Estimates, from a fitted model

Table. ML-estimated band gap [eV].
FeInSe: 0.57
Tl3AgIBr9: 1.73
Rb0.06K0.94BiSe2: 0.98
Ag2In2SnSe6: 1.30
Dy2GeS5: 2.30
Ga2SnGeSe6: 1.74
Eu0.85Sr0.15Te: 1.98
As0.08P0.92: 0.46